Estimates for ideal, clean interfaces

Within ML-r²SCAN+rVV10, P4/mbm YB4(100) on I4/mmm WSi2(110) is found to have a work of separation of 2.8 J/m².
the IrGe(001) [Pnma]/TiAl₃(101) [I4/mmm] interface was studied in ML-r²SCAN+rVV10, where its work of separation equals 3.5 J/m².